# Values estimated by a neural network for real and hypothetical materials (not calculations)

With ML-HSE06 with spin–orbit coupling, we obtain for the interface of Ga0.5625In0.4375As with In0.75Al0.25As0.625P0.375, (001) orientation, at the in-plane lattice constant of InP (remark: this method failed a lab check) a CBO (second layer − the first layer) of 0.3 eV.
With ML-DFT (r2SCAN), we obtain for Co in Ru at 600 K a free energy of solute segregation to grain boundaries of -0.3 eV.
Calculations on ordered CaZnSn0.5Ge1.5O6 [I222, no. 23] with ML-r2SCAN, quasi-harmonic to first order yield a mean linear thermal expansion coefficient at 300 K from r2SCAN of 8 ppm/°C.
With ML-DFT (r2SCAN), we obtain for melt-quenched amorphous Ta0.56Pb0.25Al0.19O1.94 (remark: a learned potential made the glass) a zero-frequency dielectric constant of 17.